A fitted model's guesses for known or invented materials (not first-principles results)

With ML-DFT-r2SCAN, we obtain for YIrO3 (space group Pnma) a static dielectric constant ε0 of 17.1.
With ML-DFT-r2SCAN, we obtain for K4Na2Cu3F12 (space group C222) a hole mass of 14.5 m₀.